# ML estimates for real and hypothetical materials (not simulated directly)

La₇Rh₄Pd (space group Cm) by ML-r²SCAN -> energy of formation -0.7 eV/atom
AgMnAlS3 (space group C222) by ML-r²SCAN -> energy of formation -1.0 eV/atom